Properties predicted by machine learning for known or invented materials

[ML-DFT (r2SCAN)] CaIrSi₂ [Cmcm, No. 63]: ε2^inter(1.25 eV) = 18
[ML-r2SCAN+rVV10] Ba₄RhPt [C2/c, No. 15]: ε2^inter(1.25 eV) = 15
[ML-DFT (r2SCAN)] La2As5 [Cmmm]: ε2^inter(1.25 eV) = 16
[ML-DFT (r2SCAN)] La₂TaPd₃Ge₄ [P3̄1m, No. 162]: ε2^inter(1.25 eV) = 24
[ML-DFT (r2SCAN)] Mg₅Os [Cmmm, No. 65]: ε2^inter(1.25 eV) = 27
[ML-DFT (r2SCAN)] Mg₃Rh₃Si [R3̄m, No. 166]: ε2^inter(1.25 eV) = 29
[ML-r2SCAN+rVV10] La18P6RhS5O9 [Amm2]: ε2^inter(1.25 eV) = 4.4
[ML-DFT (r2SCAN)] Ba₂Zn₃In₄Sn [C2/m, No. 12]: ε2^inter(1.25 eV) = 25
[ML-DFT (r2SCAN)] Y₂MgZn₄Ge₃ [P4̄m2, No. 115]: ε2^inter(1.25 eV) = 29
[ML-DFT (r2SCAN)] Al₅HgAsRu₆ [P3̄1m, No. 162]: ε2^inter(1.25 eV) = 11
[ML-DFT (r2SCAN)] Ir₃Si₂Al [P6̄, No. 174]: ε2^inter(1.25 eV) = 12
[ML-DFT (r2SCAN)] Ba₂AuGa [P2₁/m, No. 11]: ε2^inter(1.25 eV) = 21
[ML-DFT (r2SCAN)] LaFe₂S₂ [I4/mmm, No. 139]: ε2^inter(1.25 eV) = 14
[ML-DFT (r2SCAN)] MgRhPd₆ [P4/mmm, No. 123]: ε2^inter(1.25 eV) = 41
[ML-DFT (r2SCAN)] ThNiAg [Cmcm, No. 63]: ε2^inter(1.25 eV) = 29
[ML-r2SCAN+rVV10] Sr₁₀Bi₃Te₃ [P6̄2m, No. 189]: ε2^inter(1.25 eV) = 4.3
[ML-DFT (r2SCAN)] ScZr₂Co₄Ge₄ [Cmce, No. 64]: ε2^inter(1.25 eV) = 27
[ML-DFT (r2SCAN)] La₃Ti₂Nb₇Co₆Sn₅ [P4̄m2, No. 115]: ε2^inter(1.25 eV) = 28
[ML-DFT (r2SCAN)] Pt₆Ru₅In [Immm, No. 71]: ε2^inter(1.25 eV) = 67
[ML-DFT (r2SCAN)] Sc4MnIn3 [P4/mmm]: ε2^inter(1.25 eV) = 20
[ML-DFT (r2SCAN)] LaMg₂Pd₉ [R3̄m, No. 166]: ε2^inter(1.25 eV) = 34
[ML-DFT (r2SCAN)] Nb₄V₂Zn₃Cu₆Bi₅ [Fddd, No. 70]: ε2^inter(1.25 eV) = 28
[ML-DFT (r2SCAN)] LiIn₅ [Immm, No. 71]: ε2^inter(1.25 eV) = 48
[ML-DFT (r2SCAN)] Sr₂Sc₃Mg₄ [P3̄m1, No. 164]: ε2^inter(1.25 eV) = 21
[ML-r2SCAN+rVV10] Y₁₀In₃Sb₂As₃ [Cmcm, No. 63]: ε2^inter(1.25 eV) = 18
[ML-DFT (r2SCAN)] Sc₂YNi₂ [P4/mbm, No. 127]: ε2^inter(1.25 eV) = 30
[ML-DFT (r2SCAN)] Ti₂MnGe₂ [P4/mbm, No. 127]: ε2^inter(1.25 eV) = 25
[ML-DFT (r2SCAN)] Sc3Ti3ZnCu [P4/mmm]: ε2^inter(1.25 eV) = 32
[ML-DFT (r2SCAN)] NbRh₆Ir [Fm3̄m, No. 225]: ε2^inter(1.25 eV) = 60
[ML-DFT (r2SCAN)] TiRuPtIn [I-4m2]: ε2^inter(1.25 eV) = 17
[ML-DFT (r2SCAN)] LaAl₂Ga [Cmcm, No. 63]: ε2^inter(1.25 eV) = 41
[ML-DFT (r2SCAN)] Sr4CaB3N6 [Im-3m]: ε2^inter(1.25 eV) = 1.4